Estimates for ideal, clean interfaces

F-43m AgI(110)/Fm-3m PbTe(110); surrogate r2SCAN+rVV10; ideal work of separation (W_sep) 0.57 J m-2